Values estimated by a neural network for possibly hypothetical materials (not calculations)

ML-r2SCAN meta-GGA run on Ac2 Co22 La6 N3 Si4 (space group Fm-3m) finished: unscreened plasma frequency = 1.54 eV
ML-r2SCAN meta-GGA run on SrAuAl (space group P-62m) finished: unscreened plasma frequency = 4.07 eV
ML-r2SCAN meta-GGA run on Ba2 Ga3 Ge4 Pt1 (space group P-4m2) finished: unscreened plasma frequency = 4.31 eV
ML-r2SCAN meta-GGA run on Ca7 Co1 Fe1 Ir21 Si14 (space group P1) finished: unscreened plasma frequency = 1.88 eV
ML-r2SCAN meta-GGA run on Al1 Y5 (space group Cmmm) finished: unscreened plasma frequency = 2.19 eV
ML-r2SCAN meta-GGA run on B1 In6 (space group P63/mmc) finished: unscreened plasma frequency = 6.49 eV
ML-r2SCAN meta-GGA run on In2 Pd8 Sc1 (space group P4/mmm) finished: unscreened plasma frequency = 4.21 eV
ML-r2SCAN meta-GGA run on Ag1 Mg5 (space group Amm2) finished: unscreened plasma frequency = 6.57 eV
ML-r2SCAN meta-GGA run on Sc2AuGa3 (space group P3m1) finished: unscreened plasma frequency = 2.12 eV
ML-r2SCAN meta-GGA run on BaLaCd2 (space group P4/mmm) finished: unscreened plasma frequency = 3.55 eV
ML-r2SCAN meta-GGA run on Al16 P2 Pd9 Sc6 Ti2 (space group R3m) finished: unscreened plasma frequency = 2.36 eV
ML-r2SCAN meta-GGA run on Cu3 Fe3 Sn2 (space group R3m) finished: unscreened plasma frequency = 4.81 eV
ML-r2SCAN+rVV10 run on In1 Sc8 Se10 Y1 (space group Immm) finished: unscreened plasma frequency = 3.87 eV
ML-r2SCAN meta-GGA run on Al1 Mg1 Ni1 Ru1 (space group F-43m) finished: unscreened plasma frequency = 5.50 eV
ML-r2SCAN meta-GGA run on Cr1 P5 Ru2 (space group Fmm2) finished: unscreened plasma frequency = 1.70 eV
ML-r2SCAN meta-GGA run on Ba3 Ca2 Ga6 Sc1 Sn8 (space group P1) finished: unscreened plasma frequency = 2.87 eV
ML-r2SCAN meta-GGA run on Pd6Hg2Sb (space group Cmmm) finished: unscreened plasma frequency = 4.84 eV
ML-r2SCAN meta-GGA run on Co1 Ga1 Y1 (space group Pnma) finished: unscreened plasma frequency = 2.01 eV
ML-r2SCAN+rVV10 run on Sb1 Se1 Te1 (space group P21/m) finished: unscreened plasma frequency = 3.83 eV
ML-r2SCAN meta-GGA run on Ba6ScGa3 (space group P21/m) finished: unscreened plasma frequency = 1.09 eV
ML-r2SCAN meta-GGA run on Ba8 Cu2 Ga1 Pt1 (space group P2/m) finished: unscreened plasma frequency = 1.69 eV
ML-r2SCAN meta-GGA run on Ag1 Ga7 In4 Mg1 Rh3 (space group Cmme) finished: unscreened plasma frequency = 3.68 eV
ML-r2SCAN meta-GGA run on Fe3 Ga4 Li8 Pt1 (space group P4/m) finished: unscreened plasma frequency = 2.97 eV
ML-r2SCAN meta-GGA run on Si2La3Mg3 (space group P63/mcm) finished: unscreened plasma frequency = 1.97 eV
ML-r2SCAN meta-GGA run on Sc5Mg4Ga (space group Amm2) finished: unscreened plasma frequency = 2.63 eV
ML-r2SCAN meta-GGA run on C2 Co2 La1 Sc1 (space group P42/mmc) finished: unscreened plasma frequency = 1.77 eV
ML-r2SCAN meta-GGA run on Cu4 Ru2 Ta1 V1 (space group I4/mmm) finished: unscreened plasma frequency = 3.61 eV
ML-r2SCAN+rVV10 run on Rb6Th4Pa2Ni2SbSe14 (space group C2/m) finished: unscreened plasma frequency = 0.68 eV
ML-r2SCAN meta-GGA run on Y9Ti4MoAs12 (space group R3m) finished: unscreened plasma frequency = 1.60 eV
ML-r2SCAN meta-GGA run on WRu6Al5 (space group Cmmm) finished: unscreened plasma frequency = 4.23 eV
ML-r2SCAN meta-GGA run on Pt1 Ta1 Zr2 (space group P4/mmm) finished: unscreened plasma frequency = 4.94 eV
ML-r2SCAN meta-GGA run on Bi6 Hf7 Ti2 (space group P-3c1) finished: unscreened plasma frequency = 2.17 eV